{"formula": "R-3m KLaTe2(10-14) on I41/amd HfSiO4(101)", "xc": "ML-r2SCAN+rVV10", "shortest film–substrate distance [Å]": 2.39}
{"formula": "ferroelectric orthorhombic ZrO₂ (100) grown on hexagonal MoSe₂ (0001)", "xc": "ML-r2SCAN+rVV10", "shortest film–substrate distance [Å]": 3.04}
{"formula": "cubic LaN (100) grown on cubic Sc₂O₃ (110)", "xc": "ML-r2SCAN+rVV10", "shortest film–substrate distance [Å]": 2.17}
{"formula": "Fm-3m CaTe(100) on P2/c Lu2WO6(001)", "xc": "ML-r2SCAN+rVV10", "shortest film–substrate distance [Å]": 2.23}
{"formula": "Fd-3m Pd13Te3(100) on Fd-3m HfMo2(110)", "xc": "ML-r2SCAN+rVV10", "shortest film–substrate distance [Å]": 2.58}
{"formula": "P-6m2 NbN(10-10) on C2/c Ta2O5(110)", "xc": "ML-r2SCAN+rVV10", "shortest film–substrate distance [Å]": 2.08}
{"formula": "cubic HfC (100) grown on fcc Cu (110), fit 2", "xc": "ML-r2SCAN+rVV10", "shortest film–substrate distance [Å]": 1.98}
{"formula": "Fm-3m SnTe(100) on Pnnm FeP2(101)", "xc": "ML-r2SCAN+rVV10", "shortest film–substrate distance [Å]": 2.57}
{"formula": "fcc Cu (111) grown on cubic Rb₂SnCl₆ (111)", "xc": "ML-r2SCAN+rVV10", "shortest film–substrate distance [Å]": 2.50}
{"formula": "hexagonal AuSn (101̄1) grown on L12 Ni₃Si (100)", "xc": "ML-r2SCAN+rVV10", "shortest film–substrate distance [Å]": 2.48}
{"formula": "cubic Na₂S (110) grown on cubic C (110)", "xc": "ML-r2SCAN+rVV10", "shortest film–substrate distance [Å]": 1.95}
{"formula": "L12 NbIr₃ (110) grown on trigonal MgBr₂ (0001), fit 2", "xc": "ML-r2SCAN+rVV10", "shortest film–substrate distance [Å]": 2.75}
{"formula": "I4/mcm AgAuF4(110) on Fd-3m Ca2Ta2O7(110)", "xc": "ML-r2SCAN+rVV10", "shortest film–substrate distance [Å]": 2.09}
{"formula": "cubic Ca₃SnO (110) grown on tetragonal CuGaSe₂ (110)", "xc": "ML-r2SCAN+rVV10", "shortest film–substrate distance [Å]": 2.64}
{"formula": "fluorite CaF₂ (111) grown on hexagonal Ru₇B₃ (0001)", "xc": "ML-r2SCAN+rVV10", "shortest film–substrate distance [Å]": 2.12}
{"formula": "Fm-3m AcH2(111) on P4mm BaTiO3(110), fit 4", "xc": "ML-r2SCAN+rVV10", "shortest film–substrate distance [Å]": 2.22}
{"formula": "C2/m Zn2V2O7(110) on F-43m CdS(111)A, fit 2", "xc": "ML-r2SCAN+rVV10", "shortest film–substrate distance [Å]": 2.31}
{"formula": "cubic K₂SnCl₆ (100) grown on cubic CrN (100)", "xc": "ML-r2SCAN+rVV10", "shortest film–substrate distance [Å]": 2.62}
{"formula": "I-42d CaGeN2(100) on Pm-3m NiAl(110)", "xc": "ML-r2SCAN+rVV10", "shortest film–substrate distance [Å]": 1.81}
{"formula": "B2 ErMg (110) grown on cubic AlAs (110)", "xc": "ML-r2SCAN+rVV10", "shortest film–substrate distance [Å]": 2.75}
{"formula": "cubic GaP (110) grown on rhombohedral LaAlO₃ (011̄2)", "xc": "ML-r2SCAN+rVV10", "shortest film–substrate distance [Å]": 1.90}
{"formula": "fcc Pd (111) grown on antiperovskite K₃AuO (100)", "xc": "ML-r2SCAN+rVV10", "shortest film–substrate distance [Å]": 2.31}
{"formula": "F-43m SiC(110) on Pm-3m BaSnO3(110)", "xc": "ML-r2SCAN+rVV10", "shortest film–substrate distance [Å]": 1.64}
{"formula": "P21/c Bi2O3(010) on R-3m ZnCN2(01-12)", "xc": "ML-r2SCAN+rVV10", "shortest film–substrate distance [Å]": 2.00}